Surrogate-model predictions

| crystal | symmetry | system | theory | remark | result |
|---|---|---|---|---|---|
| wurtzite GaN | P6₃mc, #186 | F_N–Oᵢ complex | ML-estimated HSE06 | shallow levels aren't counted | transition level above valence band (+2/0) 0.79 eV |
| rutile TiO₂ | P4₂/mnm, #136 | C_O–F_O complex | ML-predicted HSE06 | shallow levels aren't counted | transition level above valence band (+5/-1) 2.57 eV |
| monoclinic ZrO₂ | - | Cu_Zr–Sc_Zr complex | ML-predicted HSE06 | shallow levels aren't counted | transition level above valence band (-1/-2) 1.39 eV |
| cubic Y₂O₃ | - | I_O–Zr_Y complex | ML-estimated HSE06 | shallow levels aren't counted | transition level above valence band (-1/-2) 5.35 eV |
| antiferrodistortive SrTiO₃ | - | Zr_Ti–Mnᵢ complex | ML-estimated HSE06 | shallow levels aren't counted | transition level above valence band (+3/+2) 1.56 eV |
| zinc-blende SiGe | F-43m | interstitial C next to interstitial Mn, an ordered alloy | estimated HSE06 | shallow levels aren't counted | transition level above valence band (+1/0) 0.45 eV |
| 3C-SiC | - | defect pair of manganese incorporated on the carbon sublattice and chlorine incorporated on the carbon sublattice | ML-predicted HSE06 | shallow levels aren't counted | transition level above valence band (+1/0) 2.14 eV |
| HfSiO4 | I41/amd | Nb on Hf's site next to Te on O's site | ML-predicted HSE06 | shallow levels aren't counted | transition level above valence band (-1/-2) 6.61 eV |
| 2H-AlN | - | C_N–Coᵢ complex | ML-HSE06 | shallow levels aren't counted | transition level above valence band (+1/0) 2.36 eV |
| cuprite (Cu₂O) | - | Na_Cu–Cᵢ complex | surrogate HSE06 | shallow levels aren't counted | transition level above valence band (+2/+1) 0.37 eV |
| ZnTe | F4̄3m, #216 | Be_Zn–Hᵢ complex | ML-predicted HSE06 | shallow levels aren't counted | transition level above valence band (+1/-1) 1.13 eV |
| α-Al₂O₃ | - | Ge_Al–Coᵢ complex | ML-predicted HSE06 | shallow levels aren't counted | transition level above valence band (-3/-4) 7.99 eV |
| monoclinic Ga₂O₃ | - | Sr_Ga–Gaᵢ complex | ML-predicted HSE06 | shallow levels aren't counted | transition level above valence band (+2/0) 4.03 eV |
| diamond cubic Si | Fd3̄m, #227 | Pd_Si–Fᵢ complex | ML-predicted HSE06 | shallow levels aren't counted | transition level above valence band (+1/0) 0.62 eV |
| molybdenite (MoS₂) | P6₃/mmc, #194 | B_Mo–Cl_S complex | estimated HSE06 | shallow levels aren't counted | transition level above valence band (0/-1) 0.16 eV |
| monoclinic HfO₂ | - | Be_Hf–S_O complex | ML-HSE06 | shallow levels aren't counted | transition level above valence band (+2/0) 2.52 eV |
| c-BN | - | Ti_B–Zr_B complex | ML-predicted HSE06 | shallow levels aren't counted | transition level above valence band (0/-1) 5 eV |
| HfZrO4 | Pc | As on Zr's site next to Ti on Hf's site, an ordered alloy | ML-predicted HSE06 | shallow levels aren't counted | transition level above valence band (+1/-1) 3.45 eV |
| rutile GeO2 | P42/mnm | W on Ge's site next to interstitial Co | surrogate HSE06 | shallow levels aren't counted | transition level above valence band (+4/+3) 1.45 eV |
| quartz (SiO₂) | P3₂21, #154 | Li_Si–P_O complex | ML-HSE06 | shallow levels aren't counted | transition level above valence band (+1/0) 3.17 eV |
| diamond (C) | - | Beᵢ–Feᵢ complex | ML-estimated HSE06 | shallow levels aren't counted | transition level above valence band (+2/+1) 1.77 eV |
| InGaZnO₄ | P2/m, #10 | La_Ga–Sn_In complex, an ordered alloy | ML-HSE06 | shallow levels aren't counted | transition level above valence band (+2/+1) 0.08 eV |
| zinc-blende GaAs | F-43m | As on Ga's site next to Ge on Ga's site | estimated HSE06 | shallow levels aren't counted | transition level above valence band (+2/+1) 0.52 eV |
| alpha-Ge | - | Cl_Ge–Hᵢ complex | ML-estimated HSE06 | shallow levels aren't counted | transition level above valence band (+2/+1) 0.39 eV |